| Compound | Functional | Remark | Electron barrier [eV] |
|---|---|---|---|
| Y3Au2 contact to ZnO(0001) | ML-r²SCAN with HSE06 band edges | this method failed a lab check | -0.3 |
| Pd2As on AlGaN2(10-10) | ML-r²SCAN with HSE06 band edges | this method failed a lab check | 2.2 |
| RhSn contact to GaAs(110) | ML-r²SCAN with HSE06 band edges | this method failed a lab check | 0.7 |
| K contact to β-Ga2O3(001) | ML-r²SCAN with HSE06 band edges | this method failed a lab check | 0.0 |
| VCoSi contact to c-BN(110) | ML-r²SCAN with HSE06 band edges | this method failed a lab check | 3.0 |
| Mg2Er on Ga2AsSb(001) | ML-r²SCAN with HSE06 band edges | this method failed a lab check; 4f levels left out | -0.2 |
| YIr contact to SiGe(001) | ML-r²SCAN with HSE06 band edges | this method failed a lab check | 0.4 |
| YSe contact to 6H-SiC(0001) | ML-r²SCAN with HSE06 band edges | this method failed a lab check | 1.0 |
| Au2Bi contact to ZnSe(001) | ML-r²SCAN with HSE06 band edges | this method failed a lab check | 1.2 |
| ZrPt3 contact to Cd2SeTe(110) | ML-r²SCAN with HSE06 band edges | this method failed a lab check | -0.1 |
| TiAl3 contact to AlN(000-1) | ML-r²SCAN with HSE06 band edges | this method failed a lab check | 1.8 |
| ScCu contact to Si(001), with Mg segregated at the interface | ML-r²SCAN with HSE06 band edges | this method failed a lab check | 0.2 |
| Ni2In on InAs(001) | ML-r²SCAN with HSE06 band edges | this method failed a lab check | -0.4 |
| Au3Zn contact to InAs(001) | ML-r²SCAN with HSE06 band edges | this method failed a lab check | -0.3 |
| Re contact to F-terminated diamond(110) | ML-r²SCAN with HSE06 band edges | this method failed a lab check | 1.2 |
| ZrW2 on β-Ga2O3(-201) | ML-r²SCAN with HSE06 band edges | this method failed a lab check | -0.1 |
| PdZn contact to 6H-SiC(000-1) | ML-r²SCAN with HSE06 band edges | this method failed a lab check | 1.1 |
| Ta2Ni contact to AlGaN2(0001) | ML-r²SCAN with HSE06 band edges | this method failed a lab check | 1.1 |
| NbCr2 contact to Si(001), with N segregated at the interface | ML-r²SCAN with HSE06 band edges | this method failed a lab check | 0.5 |
| TiRu contact to 4H-SiC(0001) | ML-r²SCAN with HSE06 band edges | this method failed a lab check | 1.3 |
| PtGe2 contact to Si(111) | ML-r²SCAN with HSE06 band edges | this method failed a lab check | 0.7 |
| TaC contact to α-Ga2O3(0001) | ML-r²SCAN with HSE06 band edges | this method failed a lab check | 0.2 |
| WN contact to ZnO(0001) | ML-r²SCAN with HSE06 band edges | this method failed a lab check | -0.6 |
| LaB6 on InGaAs2(001) | ML-r²SCAN with HSE06 band edges | this method failed a lab check | -0.2 |